Surrogate-model predictions

cubic SnTe(100) covered by cubic ZrMo<sub>2</sub>(110) by ML-estimated r²SCAN+rVV10 (remark: this method failed a lab check: work of separation) -> work of separation 3.18 J/m²